formula & space group & system & functional & remark & result \\
\hline
ErPt3/AlGaN2(000-1) & - & - & ML-r2SCAN with HSE06 band edges & this method failed a lab check; 4f levels left out & ΦBn 2.57 eV \\
Rh2NbSn & I4/mmm, #139 & neutral vacancy on the Nb sublattice (V(Nb)), Nb-rich & ML-r2SCAN & - & E_f 0.57 eV \\
NaSrAsO4 & P63, #173 & - & ML-r2SCAN & - & high-frequency dielectric constant 2.78 \\
InxGa1−xSb (x = 0.25)/AlxGa1−xSb (x = 0.4375) interface (substrate: GaSb(001)) & - & - & ML-HSE06 + spin-orbit coupling & this method failed a lab check & hole barrier from In0.25Ga0.75Sb into Al0.4375Ga0.5625Sb 0.28 eV \\
Ba3Ac2MgNpN7 & R-3m & N vacancy & ML-HSE06 & further charges may be stable & (0/+1) thermodynamic transition level above the valence band edge 1.28 eV \\
Ga2Sn2O7 & P3m1, #156 & migration of the Ga vacancy, ion charge: 1, path: the easiest & ML-HSE06 on a learned potential's paths & - & barrier height for migration 1.72 eV \\
Mn12Ni6Se & Im-3, #204 & - & ML-r2SCAN+rVV10 & - & shear elastic modulus 60 GPa \\
Ir2FeSi & Fm-3m, #225 & Ir–Fe antisite pair, charge: 0 & ML-r2SCAN & - & site-exchange energy for two neighboring atoms 0.52 eV \\
AlPaO4 & I41/amd, #141 & substitutional F on the O site (F(O)) & an ML model of the study of a defect (r2SCAN, against HSE06's band edges) & further charges may be stable & E_f(defect) at EF = (EV + EC)/2 for the most favorable chemical potentials -1.07 eV \\
VAu2/6H-SiC(0001) & - & - & ML-r2SCAN & - & interface energy per unit area 1.28 J/m2 \\
(001) germanium oxide surface & P41212, #92 & from the bulk band edges & ML-HSE06 & - & VBM depth below vacuum 10.89 eV \\
Pr2PdO4 & Cmce, #64 & neutral vacancy on the O sublattice (V(O)), O-rich & ML-r2SCAN & - & E_f 2.41 eV \\
tin(IV) dichloride difluoride & P-1, #2 & - & ML-r2SCAN+rVV10 & - & electron effective mass 0.66 m_0 \\
amorphous Nb42Si4N8H46 (1.908 g/cm3) & - & - & ML-r2SCAN+rVV10 & a learned potential made the glass & Young's modulus of elasticity 132 GPa \\
BaMn3(P2Se7)2 & P21/c & (100) surface, from the bulk band edges & ML-HSE06 & - & VBM depth below vacuum 5.98 eV \\
Zn dissolved in Ir at 550 K & - & - & ML-r2SCAN & - & GB segregation free energy -0.32 eV \\
Fr3In7Ga8Ru3 & C2/c & - & ML-r2SCAN+rVV10 & - & shear elastic modulus 24.2 GPa \\
Ba5MoO2 & P2/m, #10 & - & ML-r2SCAN & - & formation energy -1.25 eV atom⁻¹ \\
BT4 & Pmmn, #59 & substitutional Al on the Ti site (Al(Ti)) & ML-HSE06 & further charges may be stable & (-1/0) thermodynamic transition level above the valence band edge 1.04 eV \\
Lu21InSiRh7S45 & Imm2, #44 & neutral vacancy on the S sublattice (V(S)), S-rich & ML-r2SCAN+rVV10 & - & E_f 1.78 eV \\
Y2S3 & P-1 & P on S's site & ML-DD-RSH-CAM & further charges may be stable & (-1/0) thermodynamic transition level above the valence band edge 1.52 eV \\
amorphous Ge41Si12Se47 & - & - & ML-HSE06 & a learned potential made the glass & estimated band gap (tail states excluded) 1.84 eV \\
amorphous Ta21As40Te39 & - & - & ML-r2SCAN & a learned potential made the glass & static relative permittivity εr 21.4 \\
MgBe2Se3 & Cc & N on Se's site & ML-r2SCAN with HSE06 band edges & further charges may be stable & (-1/0) thermodynamic transition level above the valence band edge 0.38 eV \\